Task: estimate the ML-DFT-r2SCAN result for non-crystalline Si–C–H (30 at.% Si, 29 at.% C and 41 at.% H, density 2.109 g/cm³) (remark: a learned potential made the glass).
Answer: static dielectric constant 6.65

Task: estimate the ML-DFT-r2SCAN result for C12H14ClN5O4 in P-1.
Answer: electronic permittivity by r2SCAN 2.94

Task: estimate the ML-DFT-r2SCAN result for a (021)-oriented AuYSrSe2S surface in #63.
Answer: ionization potential 5.21 eV

Task: estimate the ML-DFT-HSE06 result for a (30-1)-oriented Ga2SrP2 surface in #10 (from the bulk band edges).
Answer: ionization potential 3.55 eV

Task: estimate the ML-DFT-r2SCAN result for Be2Ra3SiAs2O12 in #9.
Answer: shear modulus 38.9 GPa

Q: What does an ML model of the study of a defect (r2SCAN, against HSE06's band edges) give for a silver-on-manganese substitution (Ag(Mn)) in WMn3N4 in #31 (remark: further charges may be stable)?
A: The defect's formation energy in mid-gap, under the growth that favours it is 1.94 eV.

Task: estimate the ML-DFT-r2SCAN result for MgZn5Te6 in #12.
Answer: hole mass 0.47 m_e

Task: estimate the ML-r2SCAN with hybrid band edges result for amorphous Hf0.6In0.4O1.8 on InGaAs2 (remark: a learned potential made the glass; this method failed a lab check).
Answer: electron barrier 1.36 eV